Machine-learning estimates, not calculations

Formula; Symmetry; System; Method; Result
2H-AlN; -; K on Al's site next to Mn on Al's site; ML-predicted HSE06; energy lowering upon pairing, K_Al(-2) + Mn_Al(-1) → K_Al–Mn_Al(-3) -0.91 eV
zinc-blende InP; F-43m; P atom occupying an In site beside a F atom occupying a P site; surrogate HSE06; complex binding energy, F_P(0) + P_In(+1) → F_P–P_In(+1) 1.77 eV